Estimates from a network trained on simulations for possibly hypothetical materials (not first-principles results)

We ran ML-r2SCAN on Sc$_5$Ge$_2$Sb (I4/mcm) and found that its reflectance dip wavelength is 502 nm.